Surrogate-model predictions

[estimated r²SCAN+rVV10] MAX-phase Ti2GaN (0001) with a hexagonal MnSb (10-11) overlayer: work of separation per unit area = 3.46 J m-2
[estimated r²SCAN+rVV10] tetragonal Bi2O2Se (112) with an orthorhombic SrZnO2 (001) overlayer: work of separation per unit area = 0.88 J m-2
[estimated r²SCAN+rVV10] I41/a SrWO4(101) on I41/amd NbBO4(100): work of separation per unit area = 0.72 J m-2
[estimated r²SCAN+rVV10] MoSi2 (101) (molybdenum disilicide structure)–Ag (001) interface (remark: this method has passed no lab check, and failed one on pairs that react): interface separation energy = 2.37 J m-2
[estimated r²SCAN+rVV10] tetragonal Rb2HgO2 (110) with a CsCl-type TbMg (110) overlayer (remark: this method failed a lab check: work of separation): work of separation per unit area = 2.05 J m-2
[estimated r²SCAN+rVV10] PtSi (210) (MnP structure)–Ag (001) interface (remark: this method has passed no lab check, and failed one on pairs that react): interface separation energy = 1.98 J m-2
[estimated r²SCAN+rVV10] Im-3m Li(100) on I41/amd TiO2(112) (remark: this method failed a lab check: work of separation): work of separation per unit area = 1.53 J m-2
[estimated r²SCAN+rVV10] cubic TiW (100) [bcc (100)] with a face-centered cubic Pb (100) overlayer: work of separation per unit area = 2.26 J m-2
[estimated r²SCAN+rVV10] Pm-3m NbRh3(110) on Pnma GdGaO3(001) (remark: this method failed a lab check: work of separation): work of separation per unit area = 2.72 J m-2
[estimated r²SCAN+rVV10] cubic ZrMo2 (100) with a TaN (10-11) (P-6m2) overlayer: work of separation per unit area = 4.29 J m-2
[estimated r²SCAN+rVV10] body-centered cubic Ta (110) with a hexagonal Be (10-10) overlayer: work of separation per unit area = 4.73 J m-2
[estimated r²SCAN+rVV10] orthorhombic Pd3Te2 (110) with a hexagonal Cd (0001) overlayer: work of separation per unit area = 1.55 J m-2
[estimated r²SCAN+rVV10] W2C (111) (ζ-Fe2N structure)–Re (0001) interface (remark: this method has passed no lab check, and failed one on pairs that react): interface separation energy = 4.44 J m-2
[estimated r²SCAN+rVV10] orthorhombic AlGaN2 (100) [wurtzite (11-20)] with a B2 SmRh (110) overlayer (remark: this method failed a lab check: work of separation): work of separation per unit area = 2.3 J m-2
[estimated r²SCAN+rVV10] FeB-type ZrGe (001) with a hexagonal Ti (10-11) overlayer: work of separation per unit area = 3.46 J m-2
[estimated r²SCAN+rVV10] cubic GaSb (100) with a tetragonal NbPd3 (001) overlayer (remark: this method failed a lab check: work of separation): work of separation per unit area = 2.77 J m-2
[estimated r²SCAN+rVV10] chalcopyrite MgGeAs2 (001) with a cubic TiIr3 (100) overlayer (remark: this method failed a lab check: work of separation): work of separation per unit area = 3.38 J m-2
[estimated r²SCAN+rVV10] P63/mmc Zn(10-10) on Pm-3m NbRh3(111): work of separation per unit area = 4.08 J m-2
[estimated r²SCAN+rVV10] rhombohedral B6P (0001) with a trigonal CaMg2N2 (0001) overlayer: work of separation per unit area = 1.95 J m-2
[estimated r²SCAN+rVV10] orthorhombic AlGaN2 (010) [wurtzite (10-10)] with an ε-ZnO2H2 (001) overlayer: work of separation per unit area = 1.95 J m-2
[estimated r²SCAN+rVV10] Pm-3m PbTiO3(100) on Fm-3m Xe(110): work of separation per unit area = 0.19 J m-2
[estimated r²SCAN+rVV10] Pm-3m HfRu(111) on R-3m YOF(01-12) (remark: this method failed a lab check: work of separation): work of separation per unit area = 1.57 J m-2
[estimated r²SCAN+rVV10] B32 LiGa (111) with a face-centered cubic Au (100) overlayer: work of separation per unit area = 2.03 J m-2
[estimated r²SCAN+rVV10] CsCl-type TbMg (110) with a TaN (11-20) (P-62m) overlayer: work of separation per unit area = 3.08 J m-2
[estimated r²SCAN+rVV10] P63/mmc Zr(0001) on I4/mmm VNi3(112): work of separation per unit area = 4.63 J m-2
[estimated r²SCAN+rVV10] CrB-type NiB (010) with a cubic TiRu (110) overlayer: work of separation per unit area = 4.34 J m-2
[estimated r²SCAN+rVV10] hexagonal LaCu2 (10-11) with a tetragonal Sn (110) overlayer: work of separation per unit area = 2.11 J m-2
[estimated r²SCAN+rVV10] orthorhombic ZnSb (001) with a cubic CoSi2 (111) overlayer (remark: this method failed a lab check: work of separation): work of separation per unit area = 1.48 J m-2
[estimated r²SCAN+rVV10] β-Mn-type Mo3Al2C (100) with a cubic Ir (111) overlayer: work of separation per unit area = 4.75 J m-2
[estimated r²SCAN+rVV10] R-3m PtCoO2(01-12) on Pmmn Cu3Ge(100): work of separation per unit area = 1.95 J m-2
[estimated r²SCAN+rVV10] mullite-type Bi2Al4O9 (010) with an orthorhombic perovskite NaMgF3 (001) overlayer: work of separation per unit area = 0.42 J m-2
[estimated r²SCAN+rVV10] P63/mmc Ti3AlC2(0001) on P-3m1 PdTe2(0001): work of separation per unit area = 3.07 J m-2